| Crystal | Symmetry | System | Method | Result |
|---|---|---|---|---|
| Cu5Au3I2Br20 | P-31m | at 300 K | ML-r2SCAN+rVV10 | lattice contribution to thermal conductivity in the isotopically pure limit 0.47 W/(m K) |
| strontium tungstate | I4$_1$/a | - | ML-r2SCAN meta-GGA | Tr(κ$_L$)/3 of the isotopically pure material at room temperature (BTE, r2SCAN functional) 3.3 W/(m K) |
| strontium lithium sulfide (SrLi$_2$S$_2$) | I4$_1$/amd | - | ML-r2SCAN meta-GGA | Tr(κ$_L$)/3 of the isotopically pure material at room temperature (BTE, r2SCAN functional) 4.9 W/(m K) |
| CrMnTeO$_6$ | Cm | T = 300 K | ML-r2SCAN meta-GGA | lattice contribution to thermal conductivity in the isotopically pure limit 15.2 W/(m K) |
| manganese scandium selenide (MnSc$_2$Se$_4$) | Fd$\bar{3}$m | - | ML-r2SCAN+rVV10 | Tr(κ$_L$)/3 of the isotopically pure material at room temperature (BTE, r2SCAN functional) 6.3 W/(m K) |
| Sr2(CN2)F2 | P-3m1 | at 300 K | ML-r2SCAN meta-GGA | lattice contribution to thermal conductivity in the isotopically pure limit 4.7 W/(m K) |
| C$_{20}$H$_{28}$S$_4$ | P3m1 | T = 300 K | ML-r2SCAN+rVV10 | lattice contribution to thermal conductivity in the isotopically pure limit 2.40 W/(m K) |
| RbZnH$_2$Se$_2$O$_6$Cl | P2/c | T = 300 K | ML-r2SCAN meta-GGA | lattice contribution to thermal conductivity in the isotopically pure limit 1.07 W/(m K) |
| BiSn$_3$LuSr$_2$Sb$_6$O$_{27}$ | P2$_1$/c | T = 300 K | ML-r2SCAN meta-GGA | lattice contribution to thermal conductivity in the isotopically pure limit 4.4 W/(m K) |
| In$_4$CdAs$_4$S | R3m | T = 300 K | ML-r2SCAN+rVV10 | lattice contribution to thermal conductivity in the isotopically pure limit 13.5 W/(m K) |
| Ba4TeS3 | Pmmm | at 300 K | ML-r2SCAN+rVV10 | lattice contribution to thermal conductivity in the isotopically pure limit 3.4 W/(m K) |
| GeTeO$_4$ | P2$_1$/c | T = 300 K | ML-r2SCAN meta-GGA | lattice contribution to thermal conductivity in the isotopically pure limit 5.0 W/(m K) |